Output of a DFT surrogate (not calculations):

[ML-r2SCAN] CdCuMo3Na3O12 (Ia-3) (remark: without LO-TO splitting): ω_max(Γ) = 908 cm⁻¹
[ML-r2SCAN] actinium aluminum oxide Ac4Al6O15 (C2/c) (remark: without LO-TO splitting): ω_max(Γ) = 897 cm⁻¹
[ML-r²SCAN+rVV10] YAlSe3 (Cmc21) (remark: without LO-TO splitting): ω_max(Γ) = 404 cm⁻¹
[ML-r2SCAN] Sr2TmBiO6 (P21/c) (remark: without LO-TO splitting): ω_max(Γ) = 672 cm⁻¹
[ML-r2SCAN] GaO4P (I41) (remark: without LO-TO splitting): ω_max(Γ) = 1204 cm⁻¹
[ML-r2SCAN] calcium indium gallium oxide CaInGaO4 (Pnma) (remark: without LO-TO splitting): ω_max(Γ) = 697 cm⁻¹
[ML-r²SCAN+rVV10] lanthanum palladium telluride LaPdTe (C2/m) (remark: without LO-TO splitting): ω_max(Γ) = 157 cm⁻¹
[ML-r²SCAN+rVV10] intermetallic La3ZnBi5 (P63/mcm) (remark: without LO-TO splitting): ω_max(Γ) = 162 cm⁻¹
[ML-r2SCAN] strontium hafnium copper sulfide Sr4HfCu6S9 (P-1) (remark: without LO-TO splitting): ω_max(Γ) = 367 cm⁻¹
[ML-r²SCAN+rVV10] Ba4Cs3K3Sn4Tl4 (P-4m2) (remark: without LO-TO splitting): ω_max(Γ) = 144 cm⁻¹
[ML-HSE06] CdLa2O9ZnZr2 (P21/c) (remark: without LO-TO splitting): ω_max(Γ) = 714 cm⁻¹
[ML-r2SCAN] Ag2In2Se3S (C2) (remark: without LO-TO splitting): ω_max(Γ) = 302 cm⁻¹